Estimated by a model fitted to DFT

According to ML-r²SCAN+rVV10, MoO₂(101) [P4₂/mnm]/BaAg₂(011) [Imma] has a work of separation of 1.5 J/m^2.
At the ML-r²SCAN+rVV10 level, MnF₂(100) [P4₂/mnm]/AlF₃(0001) [R-3c] shows a work of separation of 1 J/m^2.
At the ML-r²SCAN+rVV10 level, P-6m2 WN(10-12) on Fd-3m ZnFe2O4(100) (remark: this method failed a lab check: work of separation) shows a work of separation of 3.5 J/m^2.
According to ML-r²SCAN+rVV10, Zr₂Si(101) [I4/mcm]/AlGaN₂(010) [Pmc2₁] [wurtzite (10-10)] (remark: this method failed a lab check: work of separation) has a work of separation of 2.8 J/m^2.